Machine-learning estimates, not calculations

ML-estimated r2SCAN+rVV10 run on cubic strontium titanate (110) covered by cubic iridium(100) (remark: this method failed a lab check: work of separation) finished: work of separation (WoS) = 1.66 J m⁻²
ML-estimated r2SCAN+rVV10 run on cubic YNiBi(100) covered by half-Heusler TmNiSb(110) finished: work of separation (WoS) = 2.09 J m⁻²
ML-estimated r2SCAN+rVV10 run on Cmc21 WP2(010) on Fm-3m NaF(100) (remark: this method failed a lab check: work of separation) finished: work of separation (WoS) = 0.25 J m⁻²
ML-estimated r2SCAN+rVV10 run on trirutile magnesium tantalate (100) covered by cubic calcium oxide (100) finished: work of separation (WoS) = 0.58 J m⁻²
ML-estimated r2SCAN+rVV10 run on skutterudite iridium triarsenide (110) covered by cubic barium stannate (110) finished: work of separation (WoS) = 1.72 J m⁻²
ML-estimated r2SCAN+rVV10 run on hexagonal molybdenum diselenide (0001) covered by cubic SrHg(110) (remark: this method failed a lab check: work of separation) finished: work of separation (WoS) = 0.82 J m⁻²
ML-estimated r2SCAN+rVV10 run on cubic LaPt2(110) covered by cubic titanium carbide (100) finished: work of separation (WoS) = 2.69 J m⁻²
ML-estimated r2SCAN+rVV10 run on hexagonal YCu5(10-10) covered by cubic LaPt2(111) finished: work of separation (WoS) = 2.74 J m⁻²
ML-estimated r2SCAN+rVV10 run on Ce(001) on HfO2(111) (baddeleyite structure) (remark: this method failed a lab check: a work of adhesion's change between two substrates) finished: interfacial cleavage energy = 1.82 J m⁻²
ML-estimated r2SCAN+rVV10 run on cuprite cuprous oxide (110) covered by monoclinic barium bismuthate (111) finished: work of separation (WoS) = 1.53 J m⁻²
ML-estimated r2SCAN+rVV10 run on R-3m PdCoO2(01-12) on I4/mmm TiH2(101) finished: work of separation (WoS) = 2.66 J m⁻²
ML-estimated r2SCAN+rVV10 run on cubic cadmium selenide (110) covered by rhombohedral diyttrium carbide (0001) (remark: this method failed a lab check: work of separation) finished: work of separation (WoS) = 2.01 J m⁻²
ML-estimated r2SCAN+rVV10 run on tetragonal copper aluminum disulfide (110) covered by cubic scandium dodecaboride (110) (remark: this method failed a lab check: work of separation) finished: work of separation (WoS) = 1.99 J m⁻²
ML-estimated r2SCAN+rVV10 run on tetragonal tin(100) covered by hexagonal Ta2AlC(0001) finished: work of separation (WoS) = 3.28 J m⁻²
ML-estimated r2SCAN+rVV10 run on orthorhombic nickel monosilicide (001) covered by cubic tetrairon nitride (110) finished: work of separation (WoS) = 3.7 J m⁻²
ML-estimated r2SCAN+rVV10 run on P6/mmm TaB2(0001) on I4/mmm WSi2(110) finished: work of separation (WoS) = 5.23 J m⁻²
ML-estimated r2SCAN+rVV10 run on tetragonal Sr3Ti2O7(001) covered by cubic yttrium hexaboride (110) (remark: this method failed a lab check: work of separation) finished: work of separation (WoS) = 2.01 J m⁻²
ML-estimated r2SCAN+rVV10 run on tetragonal scandium phosphate (100) covered by tetragonal zinc tin phosphide (101) finished: work of separation (WoS) = 0.43 J m⁻²
ML-estimated r2SCAN+rVV10 run on Fm-3m Pd(111) on Pm-3m ScPt3(100) finished: work of separation (WoS) = 4.21 J m⁻²
ML-estimated r2SCAN+rVV10 run on tantalum nitride (10-11) [P-6m2] covered by hexagonal Hf5Al3N(10-10) finished: work of separation (WoS) = 3.85 J m⁻²
ML-estimated r2SCAN+rVV10 run on R-3m Ti8C5(0001) on I41md NbAs(101) finished: work of separation (WoS) = 4.04 J m⁻²
ML-estimated r2SCAN+rVV10 run on MoSi2-type TaNi2(110) covered by hexagonal pentatitanium trisilicide (0001) finished: work of separation (WoS) = 4.33 J m⁻²
ML-estimated r2SCAN+rVV10 run on orthorhombic Ir2Si(010) covered by cubic tetrairon nitride (110) finished: work of separation (WoS) = 4.57 J m⁻²
ML-estimated r2SCAN+rVV10 run on AgMg(110) on CaTiO3(001) (orthorhombic perovskite structure) (remark: this method failed a lab check: a work of adhesion's change between two substrates) finished: interfacial cleavage energy = 1.09 J m⁻²